Task: estimate the ML-r2SCAN meta-GGA result for La5Ti9InCo8W15 (Pmmm, no. 47).
Answer: bulk modulus 139 GPa